A fitted model's guesses for possibly hypothetical materials (not simulated directly):

When SrCdO2 in Pnma is calculated with ML-r²SCAN (remark: without LO-TO splitting), the top zone-centre optical mode is 512 cm^-1.
When As16Bi16O44S3Se in P2 is calculated with ML-r2SCAN+D4 (remark: without LO-TO splitting), the top zone-centre optical mode is 787 cm^-1.